Machine-learning estimates, not calculations

Crystal; Functional; Remark; Work of separation [J/m²]
Co2MnSn(111)/beryllium oxide (11-20) junction; ML-r2SCAN+rVV10; this method failed a lab check: work of separation; 1.14
aluminum diboride (10-12)/In4Sn3O12(01-1) junction; ML-r2SCAN+rVV10; this method failed a lab check: work of separation; 2.09
BaMoO3(100)/erbium(10-10) junction; ML-r2SCAN+rVV10; -; 3.38
lithium peroxide (11-20)/germanium selenide (001) junction; ML-r2SCAN+rVV10; -; 0.51
BiTi8O7(010)/tricalcium tungstate (10-1) junction; ML-r2SCAN+rVV10; this method failed a lab check: work of separation; 1.79
Nb5Te4(110)/strontium oxide (100) junction; ML-r2SCAN+rVV10; this method failed a lab check: work of separation; 0.4
niobium diboride (0001)/titanium trialuminide (112) junction; ML-r2SCAN+rVV10; -; 4.34
P6/mmm YB2(10-11) on Pna21 ZnSiN2(120); ML-r2SCAN+rVV10; this method failed a lab check: work of separation; 2.6